formula, symmetry, theory, C66 [GPa]
In2GeTe6, C2/c, ML-r2SCAN+rVV10, 10
CV2, Pbcn, ML-r²SCAN, 130